Crystal	Theory	Minimum distance across the interface d_min [Å]
film of hexagonal Y5Ge3(10-10) on cubic RuS2(100)	ML-r²SCAN+rVV10	2.5
film of fcc Ni(111) on C-type Pr2O3(100)	ML-r²SCAN+rVV10	1.9
film of α-Cr2O3(01-12) on rhombohedral LaAlO3(11-20)	ML-r²SCAN+rVV10	1.9
film of β-TeO3(0001) on tetragonal Sr3SiO5(110), fit 2	ML-r²SCAN+rVV10	1.9
film of hexagonal Hf(10-10) on monoclinic MgV2O6(10-1)	ML-r²SCAN+rVV10	2.0
film of monoclinic LuTaO4(010) on P-AuBr(001)	ML-r²SCAN+rVV10	3.1
film of rhombohedral MgCN2(01-12) on tetragonal MoSi2(001)	ML-r²SCAN+rVV10	1.9
film of fcc Pt(111) on orthorhombic YAlO3(100)	ML-r²SCAN+rVV10	2.1
Fm-3m MgS(100) on Fm-3m TaN(100)	ML-r²SCAN+rVV10	2.2
film of tetragonal Sr2Nb5O9(001) on hexagonal TlInS2(0001)	ML-r²SCAN+rVV10	2.9
film of C15 MgCu2(110) on rhombohedral KPrTe2(0001), fit 3	ML-r²SCAN+rVV10	2.8
film of tetragonal Cu2ZnSnSe4(100) on rhombohedral Sb2Te3(0001)	ML-r²SCAN+rVV10	3.2
film of fcc Pt(100) on sodalite-type Ca4Al6O13(100)	ML-r²SCAN+rVV10	2.0
P21/c La2SiO5(100) on I-42d CuGaS2(101)	ML-r²SCAN+rVV10	1.9
film of orthorhombic InPO4(011) on rhombohedral CdCN2(01-12)	ML-r²SCAN+rVV10	2.1
I-42d ZnGeP2(110) on P63/mmc CuAlO2(10-10)	ML-r²SCAN+rVV10	1.9
film of cubic LaS(100) on hexagonal LiPd(10-11)	ML-r²SCAN+rVV10	2.4
film of orthorhombic P(010) on trigonal GeO2(10-10)	ML-r²SCAN+rVV10	1.7
film of β-NaN3(01-12) on wurtz-stannite Cu2CdSiS4(010)	ML-r²SCAN+rVV10	2.2
film of trigonal Hf2N2S(0001) on orthorhombic Pb2OClF(010)	ML-r²SCAN+rVV10	2.6
P63/mmc AlTi4N3(0001) on Fm-3m Xe(111)	ML-r²SCAN+rVV10	3.7
film of monoclinic NbSb2(20-1) on tetragonal Ba2ZrO4(001)	ML-r²SCAN+rVV10	2.3
P-6m2 MoP(10-10) on Cc Cu2GeSe3(010)	ML-r²SCAN+rVV10	2.2
film of cubic GaAs(111)B on cubic Si(111)	ML-r²SCAN+rVV10	2.3
film of hexagonal SrP(10-10) on orthorhombic BaZnOS(011)	ML-r²SCAN+rVV10	2.4
film of 4H SiC(11-20) on cubic GaSb(110)	ML-r²SCAN+rVV10	2.0
film of hexagonal SrAg5(10-10) on TiSi2(001) [Fddd]	ML-r²SCAN+rVV10	2.5
film of cubic GaSb(111)A on tetragonal Nb5Ge3(110), fit 3	ML-r²SCAN+rVV10	2.6
film of tetragonal Cu2CdSnS4(001) on rock-salt MgO(100)	ML-r²SCAN+rVV10	2.1
film of rhombohedral CaSnF6(01-12) on rhombohedral KTbS2(0001)	ML-r²SCAN+rVV10	2.7
film of cubic Rb2Se(111) on rhombohedral MoB2(10-11), fit 2	ML-r²SCAN+rVV10	2.5
P6/mmm ThIr5(0001) on P21/c HfO2(10-1)	ML-r²SCAN+rVV10	2.1